Estimates from a network trained on simulations for possibly hypothetical materials

When non-crystalline B0.55Nb0.32Hf0.09Si0.04 is calculated with ML-r²SCAN (remark: a learned potential made the glass; the modulus is about 15% above a fully relaxed glass's), the Young's modulus is 256 GPa.

When non-crystalline Nb0.67Ta0.33Ox is calculated with ML-r2SCAN+rVV10 (remark: a learned potential made the glass), the Young's modulus is 71 GPa.

When non-crystalline silicon strontium oxynitride (Si0.91Sr0.09O0.393N1.011) is calculated with ML-r2SCAN+rVV10 (remark: a learned potential made the glass), the Young's modulus is 176 GPa.

We ran ML-r2SCAN+rVV10 on non-crystalline Ir0.66H0.23C0.11 (1.803 g/cm3) (remark: a learned potential made the glass) and found that its Young's modulus is 132 GPa.

We ran ML-r2SCAN+rVV10 on non-crystalline Zr0.82Zn0.18O1.82 (remark: a learned potential made the glass) and found that its Young's modulus is 134 GPa.

When non-crystalline In0.57Sr0.3Zn0.08Sn0.05O1.33 is calculated with ML-r2SCAN+rVV10 (remark: a learned potential made the glass), the Young's modulus is 82 GPa.

When non-crystalline As0.58Ga0.22Se0.2 is calculated with ML-r2SCAN+rVV10 (remark: a learned potential made the glass), the Young's modulus is 39.1 GPa.

When amorphous Al79Pd21 oxide is calculated with ML-r2SCAN+rVV10 (remark: a learned potential made the glass), the Young's modulus is 144 GPa.

We ran ML-r2SCAN+rVV10 on amorphous Si58Zr18Ca15B9 oxynitride with 28% N (remark: a learned potential made the glass) and found that its Young's modulus is 98 GPa.

We ran ML-r²SCAN on a-Fe0.64Ba0.25Co0.11 (remark: a learned potential made the glass; the modulus is about 15% above a fully relaxed glass's) and found that its Young's modulus is 42.0 GPa.

When non-crystalline P0.72Nb0.15Zn0.13 is calculated with ML-r²SCAN (remark: a learned potential made the glass; the modulus is about 15% above a fully relaxed glass's), the Young's modulus is 81 GPa.

We ran ML-r²SCAN on a-Zr0.72P0.18Co0.1 (remark: a learned potential made the glass; the modulus is about 15% above a fully relaxed glass's) and found that its Young's modulus is 103 GPa.